Output of a DFT surrogate for possibly hypothetical materials (not simulated directly).

With ML-r2SCAN, we obtain for a neutral O vacancy in LiAlSi2O6 (P21/c) (O-rich) a formation energy E_f of 6.02 eV. Calculations on F-43m ZnSe(110) on Fm-3m CeO2(111) with ML-r2SCAN+rVV10 with HSE06 band edges yield a band offset VBM(ZnSe) − VBM(CeO2) of 2.06 eV. Calculations on RbIrI3 (C2/c) with ML-r2SCAN+U+rVV10 yield a CBM effective mass of 2.34 m_e. Calculations on SrGa6Sb2Te2P2 (P2/m) with ML-r2SCAN yield a CBM effective mass of 0.165 m_e.